crystal  space group  theory  estimated band gap [eV]
LiMg₆Zr₂Sc₇Ga₃  R3m, no. 160  ML-r²SCAN  0.00
YAl11Be  P4/nmm  ML-PBEsol  0.00
ScCu₃Al₂  P3̄m1, no. 164  ML-r²SCAN  0.00
Hf₃In₂Ga₃  P6₃/mcm, no. 193  ML-r²SCAN  0.00
Ti₄Bi₃  I4̄3d, no. 220  ML-r²SCAN  0.00
NaCu₅V₃O₁₃  P1̄, no. 2  ML-r²SCAN  1.00
ZrPdPt₄  Cmcm, no. 63  ML-r²SCAN  0.00
Mg₂HfSn₂Se₈  P2₁, no. 4  ML-r²SCAN+rVV10  0.82
TiAl₃₅Ni₁₈P₁₈  Pm, no. 6  ML-r²SCANh  0.00
La₂PNSe₄  P2₁, no. 4  ML-r²SCANh  2.00
As₅GeS₅  C2/m, no. 12  ML-r²SCAN  0.00
Sr₂ZnAsP  P2₁/m, no. 11  ML-r²SCAN  0.98
Sr₂PdSn₆  Amm2, no. 38  ML-r²SCAN  0.00
Ca₂N (dicalcium nitride)  Fd3̄m, no. 227  ML-r²SCAN+rVV10  0.00
Sr2Ta3InTeO14  Fm-3m  ML-r²SCAN  3.20
BeH₃₈C₂₃N₂O₅  P4/mmm, no. 123  ML-B3LYP  4.95